a Hf$_{5}$Si$_{3}$ contact on AlN (000-1) was studied in ML-r2SCAN with HSE06 band edges (remark: this method failed a lab check), where its Schottky barrier Φ$_{n}$ equals 2.43 eV.

a ZrCr$_{2}$ contact on Si (001), with interfacial N was studied in ML-r2SCAN with HSE06 band edges (remark: this method failed a lab check), where its Schottky barrier Φ$_{n}$ equals 0.40 eV.